A fitted model's guesses for possibly hypothetical materials

| compound | method | remark | interfacial work of separation [J/m2] |
|---|---|---|---|
| Pbcn BiVO4(001) on C2/c Nb2O5(001) | ML-r2SCAN+rVV10 | this method failed a lab check | 1.2 |
| NbFeSb (100) on top of TiRe (110) | ML-r2SCAN+rVV10 | this method failed a lab check | 4.2 |
| Pm-3m ScPt(110) on P63/mmc NbSe2(0001) | ML-r2SCAN+rVV10 | this method failed a lab check | 1.7 |
| WSi₂ (001) on top of SrMg₂As₂ (0001), lattice match 2 | ML-r2SCAN+rVV10 | this method failed a lab check | 1.3 |
| Pnma GdAlO3(110) on P63/mmc MgMoN2(0001) | ML-r2SCAN+rVV10 | this method failed a lab check | 2.5 |
| Pbcn W2C(101) on Pm-3m BaSnO3(110), fit 2 | ML-r2SCAN+rVV10 | this method failed a lab check | 2.9 |
| Ga₆Sb (101̄1) (R3̄m) on top of c-BN (110) | ML-r2SCAN+rVV10 | this method failed a lab check | 0.5 |
| MnTe (101̄0) on top of Sb₂Se₃ (100) | ML-r2SCAN+rVV10 | this method failed a lab check | 0.2 |
| P-3m1 Co2AlSi2(01-11) on Fd-3m MgAl2O4(111) | ML-r2SCAN+rVV10 | this method failed a lab check | 2.5 |
| ZnGeAs₂ (100) on top of LaMg (100) | ML-r2SCAN+rVV10 | this method failed a lab check | 2.8 |
| tetragonal GeO₂ (110) on top of YAlO₃ (110), lattice match 3 | ML-r2SCAN+rVV10 | this method failed a lab check | 1.9 |
| Li₃P (0001) on top of ZrSiO₄ (110) | ML-r2SCAN+rVV10 | this method failed a lab check | 0.6 |
| NdPt₂ (110) on top of TaN (112̄0) (P6̄m2) | ML-r2SCAN+rVV10 | this method failed a lab check | 3.6 |
| Ba₃P₄ (110) on top of cubic C (111) | ML-r2SCAN+rVV10 | this method failed a lab check | 2.4 |
| Pm-3m LaMg(111) on R3m GeTe(11-20) | ML-r2SCAN+rVV10 | this method failed a lab check | 2.5 |
| R-3c Ti2O3(0001) on P4/mbm YB4(100) | ML-r2SCAN+rVV10 | this method failed a lab check | 2.5 |